Calculated results with some random noise added

approximate HSE gives the Ba-F pair (Ba_{Hf}–F_{i}) in monoclinic hafnia (remark: Ba_Hf–F_i can rearrange into a lower defect; the host may rearrange around Ba_Hf(+1); a lower state of Ba_Hf(+1) may be missing; F_i(+1) can rearrange into a lower defect; F_i can rearrange into a lower defect) an Eb for Fermi level at the host's own trapped hole's level (energy cost of separating the pair) of 0.62 eV.